Estimates, from a fitted model

# ML-estimated forbidden gap [electron volts]; ML-estimated formation enthalpy [eV/at.]
CsYCd0.25Hg0.75Se3: 2.43, -1.44
Cs1 In3 O7 Sn1: 3.11, -1.93
Bi1 Gd1 O8 P2: 5.05, -2.69
As6 Ge3 Ni2 S8 Sn6: 0.81, -0.35
Dy2O2.4S0.6: 4.35, -3.79
Ca0.95Cd0.05Al4O7: 6.44, -3.46
Rb0.5K0.5Br: 6.93, -2.03
Bi1 Fe5 P4 Se12: 0.88, -0.30